Machine-learning estimates (not first-principles results)

Task: estimate the ML-r²SCAN+rVV10 with HSE06 band edges result for interstitial H in P2Se2S (C2/m) (in the growth that favours it most) (remark: further charges may be stable).
Answer: formation energy with Fermi level in mid gap 1.12 eV

Task: estimate the ML-HSE06 hybrid DFT result for O7S2U (No. 2).
Answer: predicted band gap 3.43 eV

Q: What does ML-r2SCAN meta-GGA give for the (20-1) surface of K4MgZnSn2 (C2/m) (from the bulk band edges)?
A: The ionization potential is 2.23 eV.

Q: What does ML-r2SCAN meta-GGA give for trigonal Ra$_{2}$ThPt$_{2}$Au$_{4}$ (P-3m1, No. 164)?
A: The shear modulus is 19.8 GPa.